| formula | method | remark | density (d) [g/cm³] |
|---|---|---|---|
| Sn11Ge24Te61Se4 glass | ML-r2SCAN+rVV10 | a learned potential made the glass | 5.58 |